Rough figures, taken from calculations and perturbed at random.

Result for Al on Hf's site next to Ga on Hf's site in HfZrO4 (Pc, an ordered alloy) (remark: the host may rearrange around Al_Hf–Ga_Hf(0); the host may rearrange around Al_Hf(+1); the host may rearrange around Ga_Hf(+1)), approximate HSE06 hybrid DFT level, binding energy (positive if they attract) (Fermi level at the host's own trapped hole's level): 1.32 eV.
The entry for the a-SiO2–Fe3Al interface (remark: a learned potential made the glass) records the approximate r2SCAN meta-GGA unrelaxed work of separation as about 0.8 J/m².
We consider a pair made of scandium at the silicon position and fluorine at the carbon position in 4H-SiC, for which the approximate HSE06 hybrid DFT binding energy (positive if they attract) (F_C(0) + Sc_Si(-1) → F_C–Sc_Si(-1)) is about 2.2 eV.
Using approximate r²SCAN+rVV10 with HSE06 band edges, we find that the hole barrier from the lower sheet into the upper for MoSeS on MoS2 (remark: this method failed a lab check: barrier for holes) is about -0.35 eV.
